formula & symmetry & theory & magnetisation μ$_{0M}$ [T] \\
\hline
Ti$_4$NiPt$_5$ & P4/mmm, #123 & ML-r2SCAN & 0.036 \\